Surrogate-model predictions

Compound  Method  Remark  Result
PbTe(100) on a BiGaO3(100) substrate  ML-predicted r2SCAN+rVV10  -  ideal work of separation (W_sep) 0.51 J/m²
I4/mmm Pa(110) on P3121 AlPO4(0001)  ML-predicted r2SCAN+rVV10  this method failed a lab check: work of separation  ideal work of separation (W_sep) 2.45 J/m²
Cmce CoGe2(111) on Fd-3m Si(100)  ML-predicted r2SCAN+rVV10  this method failed a lab check: work of separation  ideal work of separation (W_sep) 2.13 J/m²
In4Se3(100) on a SrTiO3(100) substrate  ML-predicted r2SCAN+rVV10  -  ideal work of separation (W_sep) 0.85 J/m²
SrTl(110) on a Pt2Si(100) substrate  ML-predicted r2SCAN+rVV10  -  ideal work of separation (W_sep) 2.7 J/m²
P-3m1 HfTe2(0001) on Ibam Ba2ZnBi2(110)  ML-predicted r2SCAN+rVV10  this method failed a lab check: work of separation  ideal work of separation (W_sep) 0.51 J/m²
Pm-3m HoRh(100) on P213 PtAl(110)  ML-predicted r2SCAN+rVV10  -  ideal work of separation (W_sep) 4.15 J/m²
Pnma Ca2Ge(100) on P-3m1 SrMg2Sb2(10-11)  ML-predicted r2SCAN+rVV10  -  ideal work of separation (W_sep) 0.94 J/m²
Ca3WO6(10-1) on a ZnCr2O4(110) substrate  ML-predicted r2SCAN+rVV10  -  ideal work of separation (W_sep) 2.62 J/m²
ScPd3(100) on an YbPd(111) substrate  ML-predicted r2SCAN+rVV10  -  ideal work of separation (W_sep) 3.05 J/m²
HfGe2(010) on a Nb2GaC(0001) substrate  ML-predicted r2SCAN+rVV10  -  ideal work of separation (W_sep) 4.5 J/m²
Fm-3m VN(100) on P63/mmc V2AlC(0001)  ML-predicted r2SCAN+rVV10  -  ideal work of separation (W_sep) 4.11 J/m²
Pm-3m HoRh(111) on Cmcm AgCuS(110)  ML-predicted r2SCAN+rVV10  this method failed a lab check: work of separation  ideal work of separation (W_sep) 2.76 J/m²
R-3m PdCoO2(0001) on Fd-3m SrPd2(111)  ML-predicted r2SCAN+rVV10  -  ideal work of separation (W_sep) 3.4 J/m²
Fm-3m HfN(100) on P63/mmc Ti3SiC2(10-12)  ML-predicted r2SCAN+rVV10  -  ideal work of separation (W_sep) 3.12 J/m²
TmIn3(100) on an Al(100) substrate  ML-predicted r2SCAN+rVV10  -  ideal work of separation (W_sep) 1.8 J/m²
NbO(100) on a MoB2(10-11) substrate  ML-predicted r2SCAN+rVV10  -  ideal work of separation (W_sep) 4.81 J/m²
Pm-3n Nb3Sn(111) on P-6m2 ZrTe(10-11)  ML-predicted r2SCAN+rVV10  -  ideal work of separation (W_sep) 2.63 J/m²
HgIn(01-12) on a KBr(100) substrate  ML-predicted r2SCAN+rVV10  this method failed a lab check: work of separation  ideal work of separation (W_sep) 0.28 J/m²
I-42m Cu2ZnSiTe4(110) on Pnma LaLuO3(100)  ML-predicted r2SCAN+rVV10  -  ideal work of separation (W_sep) 0.85 J/m²
LaZn(111) on a TaSi2(0001) substrate  ML-predicted r2SCAN+rVV10  -  ideal work of separation (W_sep) 2.69 J/m²
Ca3BiN(110) on a LaOF(001) substrate  ML-predicted r2SCAN+rVV10  -  ideal work of separation (W_sep) 0.86 J/m²
hexagonal NbN(10-12) on an InSe(0001) [P-6m2] substrate  ML-predicted r2SCAN+rVV10  this method failed a lab check: work of separation  ideal work of separation (W_sep) 2.03 J/m²
R-3c Al6Ge5(10-11) on R-3m LiCoO2(0001)  ML-predicted r2SCAN+rVV10  -  ideal work of separation (W_sep) 0.68 J/m²
Mo2N(101) on an Al(100) substrate  ML-predicted r2SCAN+rVV10  -  ideal work of separation (W_sep) 3.9 J/m²
Hf(0001)/Ga2O3(11−20) (corundum structure)  ML-predicted r2SCAN+rVV10  this method failed a lab check: a work of adhesion's change between two substrates  separation work 4.03 J/m²
P63/mmc BN(0001) on P3121 B2O3(01-11)  ML-predicted r2SCAN+rVV10  -  ideal work of separation (W_sep) 0.29 J/m²
Cmcm BaZnOS(001) on Pnma BiCuS2(001)  ML-predicted r2SCAN+rVV10  -  ideal work of separation (W_sep) 0.67 J/m²
Ru(0001) on a Ca2PI(0001) substrate  ML-predicted r2SCAN+rVV10  this method failed a lab check: work of separation  ideal work of separation (W_sep) 0.78 J/m²
ScRh3(111) on a BiOI(001) substrate  ML-predicted r2SCAN+rVV10  this method failed a lab check: work of separation  ideal work of separation (W_sep) 0.98 J/m²
LaCu2(0001) on a TaC(100) substrate  ML-predicted r2SCAN+rVV10  -  ideal work of separation (W_sep) 2.33 J/m²
LaSn3(100) on a hexagonal NbN(10-10) substrate  ML-predicted r2SCAN+rVV10  -  ideal work of separation (W_sep) 1.89 J/m²